Compound  Space group  Functional  33 component of the elastic stiffness tensor in Voigt notation [GPa]
Sr3MnCu3N3  P6_3/m, hexagonal  ML-r2SCAN meta-GGA  146